Machine-learning estimates, not calculations

We ran estimated r2SCAN+rVV10 on the fcc Rh(110)/zircon-type HfSiO₄(110) interface (remark: this method failed a lab check: work of separation) and found that its W_sep is 1.09 J/m2.

We ran estimated r2SCAN+rVV10 on Re(0001) on V2O5(001) (shcherbinaite structure) (remark: this method failed a lab check: a work of adhesion's change between two substrates) and found that its W_sep is 1.5 J/m2.

We ran estimated r2SCAN+rVV10 on the hexagonal Tc(10-10)/rhombohedral Ba₂NF(01-12) interface (remark: this method failed a lab check: work of separation) and found that its W_sep is 0.78 J/m2.

We ran estimated r2SCAN+rVV10 on the hexagonal NbAu₂(11-20)/cubic Li₂Se(111) interface (remark: this method failed a lab check: work of separation) and found that its W_sep is 0.95 J/m2.

We ran estimated r2SCAN+rVV10 on the rhombohedral Ni₃Se₂(10-11)/hexagonal YCu₅(0001) interface and found that its W_sep is 2.19 J/m2.

We ran estimated r2SCAN+rVV10 on Pnma ScAlO3(100) on P2/c MgWO4(110) and found that its W_sep is 1.58 J/m2.

We ran estimated r2SCAN+rVV10 on the Rh(001)/ZnTiO₃(0001) interface (remark: this method failed a lab check: a work of adhesion's change between two substrates) and found that its W_sep is 1.56 J/m2.

When the orthorhombic ScGe₂(021)/cubic VH₂(110) interface is calculated with estimated r2SCAN+rVV10, the W_sep is 2.12 J/m2.

When the rhombohedral RbErS₂(10-14)/tetragonal CuBSe₂(110) interface is calculated with estimated r2SCAN+rVV10, the W_sep is 0.42 J/m2.

When the cubic ZrRu(111)/α-Pt₂Si(100) interface is calculated with estimated r2SCAN+rVV10, the W_sep is 4.1 J/m2.

We ran estimated r2SCAN+rVV10 on the B2 HoRh(111)/fcc Th(111) interface and found that its W_sep is 3.22 J/m2.

We ran estimated r2SCAN+rVV10 on Nb(110) on MoSi2(110) (molybdenum disilicide structure) (remark: this method has passed no lab check, and failed one on pairs that react) and found that its W_sep is 4.43 J/m2.